| Crystal | Symmetry | Method | Remark | Result |
|---|---|---|---|---|
| AsIO4 | P4_2/mcm, no. 132 | ML-HSE06, on the structure from r²SCAN+U | - | ε∞ 4.1 |
| bilayer ZrCl2 | - | ML-r²SCAN+rVV10 | this method failed a lab check | work of separation 0.25 J/m2 |